# Surrogate-model predictions for real and hypothetical materials (not simulated directly)

AlGaP2 in I-42d / ML-r2SCAN shifted to the HSE06 gap / ordinary-ray index of refraction at a wavelength of 589 nm 3.1
Cl6ITl in R-3m / ML-r2SCAN shifted to the HSE06 gap + spin-orbit coupling / ordinary-ray index of refraction at a wavelength of 589 nm 2.5
Na2Rh2SnS6 in P-31m / ML-r2SCAN shifted to the HSE06 gap / ordinary-ray index of refraction at a wavelength of 589 nm 3.4
Cr3P6O6N8 in P-3 / ML-r2SCAN shifted to the HSE06 gap / ordinary-ray index of refraction at a wavelength of 589 nm 2.0
AcAtBrF in R3m / ML-r2SCAN+rVV10 shifted to the HSE06 gap / ordinary-ray index of refraction at a wavelength of 589 nm 2.1
Rb3MnF7 in P4/mbm / ML-r2SCAN shifted to the HSE06 gap / ordinary-ray index of refraction at a wavelength of 589 nm 1.5
NaBi(CO3)2 in R-3 / ML-r2SCAN shifted to the HSE06 gap + spin-orbit coupling / ordinary-ray index of refraction at a wavelength of 589 nm 2.0
CdCuO8S2 in P-3 / ML-r2SCAN shifted to the HSE06 gap / ordinary-ray index of refraction at a wavelength of 589 nm 1.7
GeK2O3 in P63/mcm / ML-r2SCAN shifted to the HSE06 gap / ordinary-ray index of refraction at a wavelength of 589 nm 1.6
Al2BeGeN4 in I-42m / ML-r2SCAN shifted to the HSE06 gap / ordinary-ray index of refraction at a wavelength of 589 nm 2.1
BaSrAg2As2 in P-3m1 / ML-r2SCAN+rVV10 shifted to the HSE06 gap / ordinary-ray index of refraction at a wavelength of 589 nm 4.4
B2F8Mn in I41/acd / ML-r2SCAN shifted to the HSE06 gap / ordinary-ray index of refraction at a wavelength of 589 nm 1.4
Ag2CaO2S2Sr2 in I4/mmm / ML-r2SCAN shifted to the HSE06 gap / ordinary-ray index of refraction at a wavelength of 589 nm 2.4
O5Ra2Ru in I4mm / ML-r2SCAN shifted to the HSE06 gap / ordinary-ray index of refraction at a wavelength of 589 nm 2.3
I2Sr in P-3m1 / ML-r2SCAN+rVV10 shifted to the HSE06 gap / ordinary-ray index of refraction at a wavelength of 589 nm 1.9
Ga9K3O2S13 in P-6 / ML-r2SCAN shifted to the HSE06 gap / ordinary-ray index of refraction at a wavelength of 589 nm 2.1
INb3S7 in P3m1 / ML-r2SCAN+rVV10 shifted to the HSE06 gap / ordinary-ray index of refraction at a wavelength of 589 nm 3.5
Ag3S4V in I-42m / ML-r2SCAN shifted to the HSE06 gap / ordinary-ray index of refraction at a wavelength of 589 nm 4.0
BiPO3 in R3m / ML-r2SCAN shifted to the HSE06 gap / ordinary-ray index of refraction at a wavelength of 589 nm 2.1
H2HfO in R3m / ML-r2SCAN shifted to the HSE06 gap / ordinary-ray index of refraction at a wavelength of 589 nm 2.9
BrF2Sc in R-3m / ML-r2SCAN+rVV10 shifted to the HSE06 gap / ordinary-ray index of refraction at a wavelength of 589 nm 1.8
Fr2PBr5 in I4mm / ML-r2SCAN shifted to the HSE06 gap + spin-orbit coupling / ordinary-ray index of refraction at a wavelength of 589 nm 2.2
Rb2SeO3 in P321 / ML-r2SCAN shifted to the HSE06 gap / ordinary-ray index of refraction at a wavelength of 589 nm 1.7
AgCuO4P in I-4 / ML-r2SCAN shifted to the HSE06 gap / ordinary-ray index of refraction at a wavelength of 589 nm 2.3